Machine-learning estimates, not calculations

Task: estimate the ML-predicted r²SCAN+rVV10 result for a film of CaTi2O4(010) on YbHg(110).
Answer: ideal work of separation 1.93 J/m2

Task: estimate the ML-predicted r²SCAN+rVV10 result for Pm-3m NbO(100) on I4/mcm Ta2Si(101).
Answer: ideal work of separation 4.14 J/m2

Task: estimate the ML-predicted r²SCAN+rVV10 result for a film of ScB12(111) on Si(100) (remark: this method failed a lab check: work of separation).
Answer: ideal work of separation 3.36 J/m2

Task: estimate the ML-predicted r²SCAN+rVV10 result for Fm-3m Rh(110) on Fm-3m Pd(100).
Answer: ideal work of separation 3.8 J/m2

Q: What does ML-predicted r²SCAN+rVV10 give for a film of LaYO3(100) on ScBO3(10-11)?
A: The ideal work of separation is 1.23 J/m2.

Q: What does ML-predicted r²SCAN+rVV10 give for a film of TiN(100) on BaMoO3(111)?
A: The ideal work of separation is 2.21 J/m2.

Q: What does ML-predicted r²SCAN+rVV10 give for a film of Rh2O3(010) on Gd2Sn2O7(110)?
A: The ideal work of separation is 1.3 J/m2.

Q: What does ML-predicted r²SCAN+rVV10 give for a film of ZrTe(11-20) on TiIr3(110)?
A: The ideal work of separation is 3.47 J/m2.

Q: What does ML-predicted r²SCAN+rVV10 give for a film of V(110) on LaCuO2(01-12) (remark: this method failed a lab check: work of separation)?
A: The ideal work of separation is 2.78 J/m2.

Q: What does ML-predicted r²SCAN+rVV10 give for Fd-3m TiW(110) [bcc (110)] on P63/mcm Ta5N6(0001)?
A: The ideal work of separation is 2.7 J/m2.

Task: estimate the ML-predicted r²SCAN+rVV10 result for a film of MoP(10-10) on TiSe(10-10).
Answer: ideal work of separation 1.17 J/m2

Task: estimate the ML-predicted r²SCAN+rVV10 result for a film of ZnTe(100) on HfS2(0001).
Answer: ideal work of separation 0.26 J/m2

Task: estimate the ML-predicted r²SCAN+rVV10 result for Fm-3m LiI(100) on Fm-3m KCl(100).
Answer: ideal work of separation 0.34 J/m2

Q: What does ML-predicted r²SCAN+rVV10 give for P-62m CaAgAs(10-10) on P-3m1 MgAl2C2(0001)?
A: The ideal work of separation is 1.29 J/m2.

Task: estimate the ML-predicted r²SCAN+rVV10 result for a film of GaP(110) on Ag2MoO4(110).
Answer: ideal work of separation 1.15 J/m2

Q: What does ML-predicted r²SCAN+rVV10 give for a film of AuSn(10-11) on Ta3Al2C(100)?
A: The ideal work of separation is 2.77 J/m2.

Q: What does ML-predicted r²SCAN+rVV10 give for P4/mmm NbRu(111) on P3121 BeF2(10-10) (remark: this method failed a lab check: work of separation)?
A: The ideal work of separation is 1.08 J/m2.

Task: estimate the ML-predicted r²SCAN+rVV10 result for Im-3m Nb(110) on Fm-3m TbAs(100).
Answer: ideal work of separation 2.45 J/m2

Task: estimate the ML-predicted r²SCAN+rVV10 result for a film of In(110) on Cu3TaS4(100) (remark: this method failed a lab check: work of separation).
Answer: ideal work of separation 0.84 J/m2

Task: estimate the ML-predicted r²SCAN+rVV10 result for a film of V(100) on MgCu2(111).
Answer: ideal work of separation 3.44 J/m2

Q: What does ML-predicted r²SCAN+rVV10 give for a film of PtCoO2(0001) on Lu2Si2O7(010) (remark: this method failed a lab check: work of separation)?
A: The ideal work of separation is 1.96 J/m2.

Q: What does ML-predicted r²SCAN+rVV10 give for a film of V(100) on MgMoN2(0001) (remark: this method failed a lab check: work of separation)?
A: The ideal work of separation is 1.82 J/m2.

Task: estimate the ML-predicted r²SCAN+rVV10 result for P63/mmc Mg(10-11) on P42/ncm AuI(001) (remark: this method failed a lab check: work of separation).
Answer: ideal work of separation 0.28 J/m2

Q: What does ML-predicted r²SCAN+rVV10 give for a film of Hf3Si2(111) on Ni3N(0001)?
A: The ideal work of separation is 4.56 J/m2.